Learned estimates of DFT results for possibly hypothetical materials.

crystal; space group; case; functional; result
BaCu2SnSe4; P3121; -; ML-r²SCAN+rVV10; estimated band gap E_g 0.5 eV
LaNiSn7Au14 (01-111) surface; R-3m; -; ML-r2SCAN; surface formation energy 0.7 J/m2
monoclinic SrCrO4; -; -; ML-r2SCAN; optical permittivity ε_opt 3.4
K7Mo3O13; P2/c; T/K = 300; ML-r²SCAN+U; κ_lat without phonon-isotope scattering 0.6 W/m·K